Output of a DFT surrogate for possibly hypothetical materials (not first-principles results)

According to ML-r2SCAN, the interface between Pd₃Zr and ZrO₂, with 2 interfacial O atoms per nm² (remark: a learned potential made the glass) has a work of adhesion Wad for rigid separation of 3.37 J/m^2.

According to ML-r2SCAN, K2Pt8P [Amm2] has a shear modulus of 56 GPa.

At the ML-r2SCAN level, a (211) slab of Fe₄Ga₆Y₃La₃O₂₄ [#230] (from the bulk band edges) shows a VBM depth below vacuum of 6.15 eV.

According to ML-r2SCAN, a (001) slab of W₂InNdO₈ [#2] has a surface formation energy of 0.24 J/m^2.

At the ML-r2SCAN+rVV10 level, Gd6Zn5Rh4F60 [P-1] shows a me* of 16.7 m_e.

At the ML-r2SCAN level, Al₃Mg₃La₂ [#187] shows a bulk modulus of 51.6 GPa.

At the ML-r2SCAN+rVV10 level, Cu (001)/TiO₂ (001) (brookite type) (remark: this method failed a lab check) shows an interfacial work of separation of 1.13 J/m^2.

According to ML-r2SCAN, quasi-harmonic to first order, Mg₂Sr₂Ba [#127] has a direction-averaged linear expansion coefficient αL(300 K) computed with the r2SCAN functional of 21.4 ×10⁻⁶ K⁻¹.

At the ML-r2SCAN+rVV10 level, TaBa₃Sb₃O [#62] (T = 300 K) shows a κL (isotopically pure) of 1.69 W/(m K).

At the ML-r2SCAN level, non-crystalline Sr₀.₇Al₀.₂₃Si₀.₀₇O₁.₁₉ (remark: a learned potential made the glass) shows a static relative permittivity of 12.1.

At the ML-r2SCAN level, Na12Lu8Mo3W9O36 [R3m] (remark: without LO-TO splitting) shows a highest-frequency Γ mode without LO–TO splitting of 776 cm-1.

According to ML-r2SCAN+U+rVV10, a (111) slab of CrCuBaF₇ [#9] has a surface formation energy of 0.70 J/m^2.

According to ML-r2SCAN+rVV10, CaBa₄Br₆Cl₄ [#62] has a me* of 0.96 m_e.

According to ML-r2SCAN, the (10-10) surface of Tm3HfZr2N6 [P63/mmc] has a work function φ of 2.85 eV.

According to ML-r2SCAN with HSE06 band edges, Nb_Mo in MoAc₂O₆ [#19] (remark: further charges may be stable) has an acceptor ionization energy (−/0) of 1.12 eV.

At the ML-HSE06 level, a (001) slab of CuYCaSe₂O [#63] (from the bulk band edges) shows a VBM depth below vacuum of 5.30 eV.

According to ML-r2SCAN with HSE06's shift, amorphous Hf90Co10 oxide (remark: a learned potential made the glass; this method failed a lab check) has a predicted optical gap E_opt from Tauc extrapolation of 4.61 eV.

According to ML-r2SCAN+rVV10, Fm-3m Ag(100) on Pmc21 InGaN2(010) [wurtzite (10-10)] (remark: this method failed a lab check) has an interfacial work of separation of 1.69 J/m^2.

According to ML-r2SCAN+D3, non-crystalline Te-Si (30 at.% Si, balance Te) (remark: a learned potential made the glass) has a form. energy of 0.02 eV/atom.

According to ML-r2SCAN, a (0001) slab of Al₂SrAs₂O₇ [#167] (from the bulk band edges) has a VBM depth below vacuum of 5.04 eV.

According to ML-r2SCAN, NiGa₁₂VBe₂Pr₂ [#25] has an E_f of -0.36 eV/atom.

At the ML-RPBE level, a (114) slab of Cu₂HfSi₃ [#139] shows a ΔE_CO* (RPBE) of -1.06 eV.

At the ML-r2SCAN+rVV10 level, monolayer MoSSe (Se side down) on Nb2CS2 shows a work of adhesion W_adh for rigid separation of 0.36 J/m^2.

According to ML-DD-RSH-CAM, F on O's site in PdSeO3 [P21/m] (remark: further charges may be stable) has an ε(0/+) − Ev of 2.17 eV.